Estimated by a model fitted to DFT

ML-r2SCAN+rVV10 gives Mo₂B(001) covered by Sr₂Ru₃O₁₀(10-1) an interface separation energy of 5.41 J/m^2.

ML-r2SCAN+rVV10 gives AlInN₂(010) [wurtzite (10-10)] covered by Pt₂Ge₃(001) (remark: this method failed a lab check: work of separation) an interface separation energy of 2.91 J/m^2.

ML-r2SCAN+rVV10 gives Ir(110) covered by ZrAl₃(101) an interface separation energy of 5.75 J/m^2.

ML-r2SCAN+rVV10 gives Bi₂Te₂Se(0001) covered by ZrGe₂(010) (remark: this method failed a lab check: work of separation) an interface separation energy of 1.05 J/m^2.

ML-r2SCAN+rVV10 predicts that AlGaAs₂(100) [zincblende (110)] covered by AlF₃(11-20) has an interface separation energy of 0.76 J/m^2.

ML-r2SCAN+rVV10 gives Fe₂B(001) covered by Sr(0001) an interface separation energy of 2.43 J/m^2.

ML-r2SCAN+rVV10 predicts that Al(100) covered by Pt₃Ge(101) has an interface separation energy of 3.68 J/m^2.

ML-r2SCAN+rVV10 predicts that Sr₂B₂O₅(101) covered by LaZn(110) (remark: this method failed a lab check: work of separation) has an interface separation energy of 1.09 J/m^2.

ML-r2SCAN+rVV10 gives Li₂CeN₂(0001) covered by PtIn₂(111) (remark: this method failed a lab check: work of separation) an interface separation energy of 0.83 J/m^2.

ML-r2SCAN+rVV10 predicts that Pt(100) covered by IrO₂(100) has an interface separation energy of 2.55 J/m^2.

ML-r2SCAN+rVV10 gives LaCd(110) covered by Pd₄S(100) an interface separation energy of 3.52 J/m^2.

ML-r2SCAN+rVV10 gives Pt(001) on HfO2(001) (tetragonal zirconia structure) (remark: this method failed a lab check: a work of adhesion's change between two substrates) a work of interfacial separation per unit area of 1.32 J/m^2.

ML-r2SCAN+rVV10 gives RbHoO₂(10-14) covered by VIr₃(110) (remark: this method failed a lab check: work of separation) an interface separation energy of 1.62 J/m^2.

ML-r2SCAN+rVV10 gives Si(111) covered by SrTiO₃(100) an interface separation energy of 1.5 J/m^2.

ML-r2SCAN+rVV10 gives Pnma NiSi(011) on Pm-3m TmTl(110) an interface separation energy of 2.73 J/m^2.

ML-r2SCAN+rVV10 predicts that InN(11-20) covered by Zn₂SnO₄(001) [spinel (100)] has an interface separation energy of 1.93 J/m^2.